Values estimated by a neural network for real and hypothetical materials (not first-principles results)

We ran ML-r²SCAN on Hf2Pb3ThO12 (#35) and found that its isotope-pure κph at T = 300 K, averaged over directions (BTE, r2SCAN) is 5.7 W/mK.